Machine-learning estimates, not calculations

* monoclinic hafnia (space group P2_1/c, monoclinic), vacancy-beryllium pair (V_O–Be_Hf): estimated hybrid DFT (HSE06) (remark: shallow levels aren't counted) transition level ε(0/-) measured from the VBM 4.64 eV